ML-r2SCAN gives orthorhombic Nb$_9$Zn$_5$Cu$_4$Tc$_6$ [Fmmm] a plasma frequency of 3.04 eV. ML-DD-RSH-CAM gives the point defect V$_{O}$ in orthorhombic RbHSnO$_2$ [Pnna] (remark: further charges may be stable) a transition level above valence band (0/-1) of 4.46 eV. ML-RPBE predicts that the (102) surface plane of tetragonal zinc germanium arsenide (ZnGeAs$_2$) [P$\bar{4}$2c] has an adsorption energy of N by RPBE of 1.33 eV. ML-r2SCAN predicts that tetragonal VCr$_2$B$_2$ [P4/mbm] has a shear modulus of 228 GPa. ML-r2SCAN with HSE06 band edges gives a MoP/Si(111) Schottky junction, with interfacial As (remark: this method failed a lab check) an electron barrier of 0.35 eV. ML-r2SCAN+rVV10 with HSE06 band edges predicts that monolayer PbI2 on VSe2 (remark: this method failed a lab check) has an electron barrier of 0.95 eV. ML-HSE06+D3 gives tetragonal Al$_3$Fe$_2$BN$_6$ [I$\bar{4}$2m] a predicted band gap of 2.39 eV. ML-r2SCAN gives rhombohedral Mn$_3$YRhO$_6$ [R$\bar{3}$c] (remark: without LO-TO splitting) a highest zone-center phonon of 619 cm-1.